Machine-learning estimates, not calculations

ML-DFT-HSE06 predicts that the V_Hf–Fe_i pair in ferroelectric orthorhombic HfO2 has a binding energy of the complex for V_Hf⁻⁴ + Fe_i⁺² -> (V_Hf–Fe_i)⁻² (positive = bound) of 3.8 eV.
surrogate DFT-HSE06 predicts that C on Mg's site next to a vacancy of Mg in MgO [Fm-3m] (remark: shallow levels aren't counted) has an E(+2/+1) - E_VBM of 0.12 eV.
surrogate DFT-HSE06 predicts that the Ga_Si–Se_Si pair in Si has a binding energy of the complex for Ga_Si⁻¹ + Se_Si⁺² -> (Ga_Si–Se_Si)⁺¹ (positive = bound) of 1.41 eV.
estimated DFT-HSE06 predicts that the N_O–P_O pair in monoclinic ordered Hf0.5Zr0.5O2 [Pc] (ordered alloy) has a binding energy of the complex for N_O⁻¹ + P_O⁺¹ -> (N_O–P_O)⁰ (positive = bound) of 1.25 eV.
ML-predicted DFT-HSE06 gives the Re_Si–O_i pair in α-quartz SiO2 a binding energy of the complex for Re_Si⁺² + O_i⁺¹ -> (Re_Si–O_i)⁺³ (positive = bound) of 0.69 eV.
ML-predicted DFT-r2SCAN predicts that W diffusing interstitially in monoclinic Al2O3 [C2/m] (θ-phase, q=+6) has a migration barrier of 2.7 eV.
surrogate DFT-HSE06 gives Pt diffusing interstitially in monoclinic InGaZnO4 [P2/m] (ordered crystalline, q=+1) a migration barrier of 1.01 eV.
surrogate DFT-HSE06 predicts that the In_B–Mg_B pair in c-BN has a binding energy of the complex for EF = Ev + Eg/2 (positive = bound) of -0.23 eV.
ML-predicted DFT-r2SCAN gives the Sb–vacancy pair moving on the Zr sublattice in cubic ZrN [Fm-3m] (rock-salt) a migration barrier of 3.56 eV.
estimated DFT-HSE06 gives the Sn_C–F_i pair in diamond (C) a binding energy of the complex for neutral defects (positive = bound) of 1.04 eV.
ML-DFT-HSE06 predicts that the La_Ga–Sc_Ga pair in GaN (remark: shallow levels aren't counted) has an E(+1/0) - E_VBM of 0.23 eV.
surrogate DFT-r2SCAN predicts that Cr migration by the vacancy mechanism in SiC [P63mc] (4H, on C's site, paired with a vacancy of C, charge -2) has a migration barrier of 4.23 eV.
ML-estimated DFT-r2SCAN predicts that the Sc–vacancy pair moving on the Ta sublattice in cubic TaC [Fm-3m] (rock-salt) has a migration barrier of 4.78 eV.
estimated DFT-HSE06 predicts that the Ga_Zr–Mn_Zr pair in monoclinic ZrO2 (remark: shallow levels aren't counted) has an E(0/-1) - E_VBM of 1.35 eV.
ML-predicted DFT-HSE06 predicts that Si on Y's site next to Zn on Y's site in cubic Y2O3 [Ia-3] (remark: shallow levels aren't counted) has an E(0/-2) - E_VBM of 4.84 eV.
ML-DFT-HSE06 gives the Ag_Ga–Zr_Ga pair in GaSb a binding energy of the complex for EF = Ev + Eg/2 (positive = bound) of 0.45 eV.
ML-estimated DFT-HSE06 predicts that Ba on W's site next to Nb on W's site in 2H-WSe2 [P63/mmc] (remark: shallow levels aren't counted) has an E(-2/-3) - E_VBM of 1.34 eV.
ML-estimated DFT-HSE06 gives the Ta_In–Ti_In pair in InP a binding energy of the complex for Ta_In⁺¹ + Ti_In⁺¹ -> (Ta_In–Ti_In)⁺² (positive = bound) of -0.05 eV.
surrogate DFT-HSE06 predicts that the Y_Sn–Cu_i pair in rutile SnO2 [P42/mnm] (remark: shallow levels aren't counted) has an E(+1/0) - E_VBM of 2.03 eV.
ML-estimated DFT-HSE06 gives Ge on Zn's site next to a vacancy of O in wurtzite ZnO [P63mc] (remark: shallow levels aren't counted) an E(+4/+2) - E_VBM of 0.45 eV.
ML-predicted DFT-HSE06 predicts that the C_O–S_O pair in rutile TiO2 [P42/mnm] (remark: shallow levels aren't counted) has an E(0/-2) - E_VBM of 2.93 eV.
surrogate DFT-HSE06 predicts that the C_S–Sc_Mo pair in molybdenite (MoS2) [P63/mmc] has a binding energy of the complex for C_S⁰ + Sc_Mo⁻² -> (C_S–Sc_Mo)⁻² (positive = bound) of 0.34 eV.
ML-estimated DFT-HSE06 gives the Sc_Ga–Se_O pair in monoclinic Ga2O3 a binding energy of the complex for Sc_Ga⁰ + Se_O⁰ -> (Sc_Ga–Se_O)⁰ (positive = bound) of -0.23 eV.
ML-DFT-HSE06 predicts that the N_As–O_As pair in AlAs has a binding energy of the complex for N_As⁰ + O_As⁻¹ -> (N_As–O_As)⁻¹ (positive = bound) of 0.36 eV.
ML-DFT-HSE06 predicts that the B_La–Be_La pair in rhombohedral perovskite LaAlO3 has a binding energy of the complex for neutral defects (positive = bound) of 0.76 eV.
surrogate DFT-HSE06 predicts that the B_Sr–Hf_Sr pair in tetragonal SrTiO3 (remark: shallow levels aren't counted) has an E_CBM - E(0/-1) of 0.02 eV.